Machine-learning estimates, not calculations

When the nearest-neighbour pair of Br on the O sublattice and H at an interstitial site in monoclinic HfO2 is calculated with surrogate HSE06 (remark: shallow levels aren't counted), the ε(+4/+2) referenced to the valence band edge is 0.55 eV. We ran estimated HSE06 on a Cr atom at an interstitial site beside substitutional Sc on the Si sublattice in 4H-SiC (remark: shallow levels aren't counted) and found that its location of ε(+1/0) above the valence band edge is 1.58 eV. We ran ML-estimated HSE06 on Si on the As sublattice and Re substituting for Ga on neighbouring sites in zinc-blende GaAs (remark: shallow levels aren't counted) and found that its +1/0 charge-state transition energy above the VBM is 0.63 eV. When a complex of C substituting for Zr and interstitial Ni in monoclinic ZrO2 (P21/c) is calculated with estimated HSE06 (remark: shallow levels aren't counted), the thermodynamic +1/0 level above the valence band is 2.92 eV.